Calculated results with some random noise added

| compound | space group | system | functional | remark | result |
|---|---|---|---|---|---|
| HfZrO4 | Pc | V_O-V_O pair, an ordered alloy | approximate HSE06 | - | binding energy associated with v_O(-1) + v_O(-1) → v_O–v_O(-2) 0.4 eV |
| monoclinic ZrO2 | - | substitutional Ge on the Zr sublattice paired with an O interstitial | approximate HSE06 | - | ε(+2/+1) − E_V 0.75 eV |
| monoclinic HfO2 | - | nearest-neighbour configuration of one F atom in place of a host O atom and a vacant Hf site | approximate HSE06 | the host may rearrange around F_O–v_Hf(-1) | transition level above valence band (-1/-3) 1.97 eV |
| WS2 | P63/mmc | In migration by the interstitial mechanism, bulk 2H, charge +1 | approximate r2SCAN | r2SCAN's barrier changed by -0.28 eV from the smaller supercell to the larger, so it may not be converged in the cell's size | diffusion barrier (within the (0 0 1) plane) 1.76 eV |
| alpha-Al2O3 | R-3c | substitutional N on the O sublattice next to a vacancy on the O site | approximate HSE06 | - | defect-pair binding energy for N_O(+2) + v_O(+2) → N_O–v_O(+4) -0.14 eV |
| 4H-SiC | P63mc | P substituting for Si and a single F atom replacing C side by side | approximate HSE06 | - | +1/0 transition level relative to the CBM (downward) 1.05 eV |
| bixbyite In2O3 | - | Ge on In's site next to interstitial F | approximate HSE06 | Ge_In–F_i can rearrange into a lower defect; F_i can rearrange into a lower defect | defect-pair binding energy for Ge_In(+1) + F_i(0) → Ge_In–F_i(+1) 0.43 eV |
| silicon | - | nitrogen in place of one silicon atom | approximate HSE06 | - | transition level above valence band (0/-1) 0.68 eV |
| wurtzite AlN | - | substitutional Sc on the Al site immediately neighbouring Zr occupying one Al site | approximate HSE06 | - | binding energy of the 0 complex 0.55 eV |